Estimates from a network trained on simulations for known or invented materials (not first-principles results).

We ran ML-r2SCAN+SOC on C13H9ClF5N (Pc, No. 7) and found that its r2SCAN gap with the coupling is 4.0 eV.
We ran ML-r2SCAN+SOC on (H3O)(HN)N (P21/c) and found that its r2SCAN gap with the coupling is 4.9 eV.